Crystal & Symmetry & Case & Functional & Remark & Result \\
\hline
Cl$_{9}$Cs$_{3}$Er$_{2}$ & Pmna & - & ML-r²SCAN+rVV10 & - & phonon free energy F$_{ph}$(1000 K) -500 meV/atom \\
Ga$_{2}$GdLaOP$_{4}$Zn & P6$_{3}$mc & - & ML-PBEsol & - & total magnetic moment per atom 0.000 μB/atom \\
Mn5Pd6In & P2/m & - & ML-r²SCAN & - & reflectivity at 633 nm 59.3 % \\
BiCo$_{2}$Nb$_{2}$Sb & I$\bar{4}$2d & at 300 K & ML-r²SCAN & - & median mean free path of heat-carrying phonons 65 nm \\
In8SbAs7S24 & P-1 & N on S's site & ML-r²SCAN+rVV10 with HSE06 band edges & further charges may be stable & (−/0) acceptor level below the conduction band 1.69 eV \\
wurtz-stannite CdGeLi$_{2}$S$_{4}$ & - & - & ML-r²SCAN & - & electron density-of-states effective mass 0.34 m_e \\
Sr2YPd4Sn3 & P-4m2 & - & ML-r²SCAN & - & interband part of Im ε(ω) at a photon energy of 1.25 eV 21.7 \\
Ba3MgZr2Te4O4 & Cmmm & at 300 K & ML-r²SCAN & - & frequency at which the normalised accumulated lattice thermal conductivity reaches 90% 210 1/cm \\
Cu$_{6}$S$_{8}$SnW & P$\bar{4}$m2 & - & ML-r²SCAN & - & characteristic Debye temperature Θ 290 K \\
CGe & R3m & - & ML-r²SCAN & - & frequency of the strongest IR mode 705 1/cm \\
MoO$_{4}$Pd & Imm2 & - & ML-r²SCAN & - & highest magnetic moment on any atom 0.71 μ_B \\
Au$_{2}$Pd$_{3}$Pt$_{6}$RhV$_{6}$ & P3m1 & - & ML-r²SCAN & - & elastic tensor component C$_{13}$ 136 GPa \\
PbTl & P4/mmm & - & ML-r²SCAN & - & interband part of Im ε(ω) at a photon energy of 0.5 eV 26.6 \\
TmZn$_{12}$ & I4/mmm & - & ML-r²SCAN & - & reflectivity at 633 nm 62.2 % \\
La3Sc16Mo7Se21S28 & P6/mmm & - & ML-r²SCAN+rVV10 & - & log-log slope of magnetic moment versus volume 0.71 \\
Hf2MnZnAg2Te7 & P21 & at 300 K & ML-r²SCAN+rVV10 & - & median τ of heat-carrying phonons 21.6 ps \\
CsO$_{2}$Sc & R$\bar{3}$m & - & ML-r²SCAN & - & total magnetic moment per atom 0.000 μB/atom \\
Ag3BiO3 & R3c & - & ML-r²SCAN with spin–orbit coupling & - & CB spin splitting 16.3 meV \\
Cd$_{3}$FeLaMnO$_{8}$ & Amm2 & - & ML-r²SCAN+U and HSE06 & - & frequency of the strongest IR mode 329 1/cm \\
La2Ga3Co2P4Ru4 & Pmma & - & ML-r²SCAN & - & interband part of Im ε(ω) at a photon energy of 1.25 eV 22.3 \\
SrCaGa4Ge4Ir2 & P-3m1 & - & ML-r²SCAN & - & lowest plasma frequency ω$_{p}$ 2.47 eV \\
AgMgSr$_{4}$ & P4/mmm & - & ML-r²SCAN & - & interband part of Im ε(ω) at a photon energy of 2 eV 5.40 \\
Ag$_{28}$Ba$_{14}$Ge$_{2}$IrZn$_{21}$ & Fmmm & - & ML-r²SCAN & - & density 7.03 g/cc \\
F$_{2}$MgO$_{6}$S$_{2}$ & P$\bar{3}$ & - & ML-r²SCAN+rVV10 & - & Debye temperature from the mean phonon frequency 986 K \\